{"formula": "ordered HfGe0.75Si0.25", "sg": "Pmm2", "xc": "ML-DFT-r2SCAN", "cell volume per atom [Å³ per atom]": 18.0}
{"formula": "Au9 Ca3 Pt5 Sr3", "sg": "R-3m", "xc": "ML-DFT-r2SCAN", "cell volume per atom [Å³ per atom]": 21.0}
{"formula": "Er1 H1 S1", "sg": "P-6m2", "xc": "ML-DFT-r2SCAN", "cell volume per atom [Å³ per atom]": 14.6}
{"formula": "Ba1 Bi2 Zn1", "sg": "I4/mmm", "xc": "ML-DFT-PBEsol", "cell volume per atom [Å³ per atom]": 30.8}
{"formula": "Mg2 Sb2 Se6", "sg": "P-31c", "xc": "ML-HSE06+D3", "cell volume per atom [Å³ per atom]": 24.6}
{"formula": "LiMg2InSe4", "sg": "P4/mmm", "xc": "ML-DFT-r2SCAN", "cell volume per atom [Å³ per atom]": 20.7}
{"formula": "N2 Pd1 Zr4", "sg": "Cmcm", "xc": "ML-DFT-r2SCAN", "cell volume per atom [Å³ per atom]": 15.7}
{"formula": "Au1 Pt4 Sb4 Y5 Zn1", "sg": "I-4", "xc": "ML-DFT-r2SCAN", "cell volume per atom [Å³ per atom]": 23.0}